Output of a DFT surrogate for materials that may not exist (not calculations)

ML-r²SCAN predicts that Na₄Sc₂WSe₂O₁₁ (Pnnm, no. 58) has a total magnetic moment per atom of 0.000 μB/atom. ML-HSE predicts that Zr₂Ru₄ZnSn (I4₁/amd, no. 141) has a total magnetic moment per atom of 0.000 μB/atom.